A fitted model's guesses for materials that may not exist (not calculations).

triclinic Hf₃O₈Zr (No. 2), Zr_Hf defect
functional: ML-HSE06 hybrid DFT
remark: further charges may be stable
(0/1−) acceptor level above the valence band: 5.35 eV

tetragonal AgBaFS (No. 129), Ag_Ba defect
functional: ML-r2SCAN with HSE06 band edges
remark: further charges may be stable
(0/1−) acceptor level above the valence band: 0.15 eV

monoclinic Ca(N₃)₂ (calcium diazide) (No. 11), V_Ca defect
functional: ML-r2SCAN with HSE06 band edges
remark: further charges may be stable
(0/1−) acceptor level above the valence band: 1.21 eV

monoclinic NbO₆SrV (No. 14), Nb_V defect
functional: ML-r2SCAN with HSE06 band edges
remark: further charges may be stable
(0/1−) acceptor level above the valence band: 4.25 eV

hexagonal GaSe (gallium monoselenide) (No. 187), Cl_Se defect
functional: ML-r2SCAN+rVV10 with HSE06 band edges
remark: further charges may be stable
(0/1−) acceptor level above the valence band: 1.23 eV

tetragonal MgP₂ (No. 96), As_P defect
functional: ML-r2SCAN with HSE06 band edges
remark: further charges may be stable
(0/1−) acceptor level above the valence band: 2.22 eV

ZnIn2TeSe3 (P1), N on Te's site
functional: ML-r2SCAN+rVV10 with HSE06 band edges
remark: further charges may be stable
(0/1−) acceptor level above the valence band: 0.55 eV

trigonal GeO₄Sn (No. 152), Al_Sn defect
functional: ML-HSE06 hybrid DFT
remark: further charges may be stable
(0/1−) acceptor level above the valence band: 1.41 eV

Ca2P2TeO9 (P-1), Te on Ca's site
functional: ML-r2SCAN with HSE06 band edges
remark: further charges may be stable
(0/1−) acceptor level above the valence band: 3.80 eV

tetragonal AlCu₂InTe₄ (No. 82), N_Te defect
functional: ML-HSE06 hybrid DFT
remark: further charges may be stable
(0/1−) acceptor level above the valence band: 0.04 eV

cubic Mg₃N₂ (trimagnesium dinitride) (No. 206), C_N defect
functional: ML-r2SCAN with HSE06 band edges
remark: further charges may be stable
(0/1−) acceptor level above the valence band: 1.71 eV

triclinic Ba₃Nb₂O₁₈P₄ (No. 2), K_Ba defect
functional: ML-r2SCAN with HSE06 band edges
remark: further charges may be stable
(0/1−) acceptor level above the valence band: 1.51 eV

GaAs (P63mc), V on Ga's site
functional: ML-r2SCAN with HSE06 band edges
remark: further charges may be stable
(0/1−) acceptor level above the valence band: 1.19 eV

YSbSe3 (P21/m), Sb on Se's site
functional: ML-r2SCAN+rVV10 with HSE06 band edges
remark: further charges may be stable
(0/1−) acceptor level above the valence band: 0.37 eV

trigonal SSeZn₂ (No. 156), Li_Zn defect
functional: ML-HSE06 hybrid DFT
remark: further charges may be stable
(0/1−) acceptor level above the valence band: 0.09 eV

rhombohedral O₇V₆ (No. 148), vanadium on the O site
functional: ML-DD-RSH-CAM
remark: further charges may be stable
(0/1−) acceptor level above the valence band: 1.19 eV

Al4SiO8 (C2/m), Ti on Al's site
functional: ML-r2SCAN with HSE06 band edges
remark: further charges may be stable
(0/1−) acceptor level above the valence band: 5.99 eV

ZnInAsTe (R3m), O on As's site
functional: ML-r2SCAN+rVV10 with HSE06 band edges
remark: further charges may be stable
(0/1−) acceptor level above the valence band: 0.97 eV

orthorhombic YCoO₃ (yttrium orthocobaltite) (No. 62), Co_Y defect
functional: ML-r2SCAN with HSE06 band edges
remark: further charges may be stable
(0/1−) acceptor level above the valence band: 2.02 eV

monoclinic Cs₂MgP₂Sb₂Sn₃ (No. 5), V_Sb defect
functional: ML-DD-RSH-CAM
remark: further charges may be stable
(0/1−) acceptor level above the valence band: 0.85 eV

monoclinic CoMnNaRbSe₃ (No. 15), V_Rb defect
functional: ML-HSE06 hybrid DFT
remark: further charges may be stable
(0/1−) acceptor level above the valence band: 0.25 eV

monoclinic PRuSe (No. 14), F_Se defect
functional: ML-DD-RSH-CAM
remark: further charges may be stable
(0/1−) acceptor level above the valence band: 0.52 eV

cubic BeTe₄Zn₃ (No. 215), Cr_Be defect
functional: ML-HSE06 hybrid DFT
remark: further charges may be stable
(0/1−) acceptor level above the valence band: 1.31 eV

Ba3SnAs4 (Pnma), C on As's site
functional: ML-HSE06 hybrid DFT
remark: further charges may be stable
(0/1−) acceptor level above the valence band: 0.43 eV

monoclinic Ca₄Nb₂O₉ (No. 14), Sc_Nb defect
functional: ML-DD-RSH-CAM
remark: further charges may be stable
(0/1−) acceptor level above the valence band: 2.11 eV

rhombohedral Sr₃WO₆ (tristrontium tungstate) (No. 148), Hᵢ defect
functional: ML-r2SCAN with HSE06 band edges
remark: further charges may be stable
(0/1−) acceptor level above the valence band: 4.16 eV

monoclinic BaGa₄O₇ (No. 15), V_Ga defect
functional: ML-HSE06 hybrid DFT
remark: further charges may be stable
(0/1−) acceptor level above the valence band: 1.74 eV

monoclinic Ba₂O₇Ta₂ (No. 12), Oᵢ defect
functional: ML-r2SCAN with HSE06 band edges
remark: further charges may be stable
(0/1−) acceptor level above the valence band: 2.79 eV

tetragonal GaGeLiS₄ (No. 82), V_Li defect
functional: ML-r2SCAN with HSE06 band edges
remark: further charges may be stable
(0/1−) acceptor level above the valence band: 0.87 eV

orthorhombic MoS₄W (No. 38), Hᵢ defect
functional: ML-DD-RSH-CAM
remark: further charges may be stable
(0/1−) acceptor level above the valence band: 1.27 eV

monoclinic S₄Te₂ (No. 12), S_Te defect
functional: ML-r2SCAN+rVV10 with HSE06 band edges
remark: further charges may be stable
(0/1−) acceptor level above the valence band: 1.24 eV

tetragonal PbTiO₃ (lead(II) titanate) (No. 99), Ga_Ti defect
functional: ML-r2SCAN with HSE06 band edges
remark: further charges may be stable
(0/1−) acceptor level above the valence band: 0.17 eV